Estimates for ideal, clean interfaces

Crystal  Theory  Remark  Result
Fe(110)/LiTaO₃(101̄0) interface  surrogate r²SCAN+rVV10  this method failed a lab check: a work of adhesion's change between two substrates  reversible work per unit area to separate the interface into two free surfaces 1.5 J/m^2
antifluorite Be₂C(111)/tetragonal Th₂N₂Te(103)  surrogate r²SCAN+rVV10  -  work per unit area to separate the interface into two free surfaces 1 J/m^2
Pm-3m HoRh(110) on P63/mmc Dy(0001)  surrogate r²SCAN+rVV10  -  work per unit area to separate the interface into two free surfaces 2.4 J/m^2
Ir(001)/YB-ended YB₂(112̄1) interface  surrogate r²SCAN+rVV10  this method has passed no lab check, and failed one on pairs that react  reversible work per unit area to separate the interface into two free surfaces 5.1 J/m^2
Rh(111)/VC(110) interface  surrogate r²SCAN+rVV10  this method has passed no lab check, and failed one on pairs that react  reversible work per unit area to separate the interface into two free surfaces 5 J/m^2
TiAl(101) on KBr(110) (rock salt structure)  surrogate r²SCAN+rVV10  this method failed a lab check: a work of adhesion's change between two substrates  reversible work per unit area to separate the interface into two free surfaces 0.4 J/m^2
cubic SrTl(110)/CaCu5-type ThIr₅(101̄0)  surrogate r²SCAN+rVV10  -  work per unit area to separate the interface into two free surfaces 2.8 J/m^2
Im-3m Cr(100) on F-43m AlAs(110)  surrogate r²SCAN+rVV10  this method failed a lab check: work of separation  work per unit area to separate the interface into two free surfaces 2 J/m^2
Pm-3m NiAl(110) on I4/mcm CuAl2(101)  surrogate r²SCAN+rVV10  -  work per unit area to separate the interface into two free surfaces 3 J/m^2
fcc Au(111)/rhombohedral LaCuO₃(112̄0)  surrogate r²SCAN+rVV10  -  work per unit area to separate the interface into two free surfaces 1.4 J/m^2
tetragonal TiSb₂(110)/cubic LaPb₃(110)  surrogate r²SCAN+rVV10  -  work per unit area to separate the interface into two free surfaces 1.6 J/m^2
orthorhombic LiC(011)/HfO₂(010) [Pbca]  surrogate r²SCAN+rVV10  -  work per unit area to separate the interface into two free surfaces 1.5 J/m^2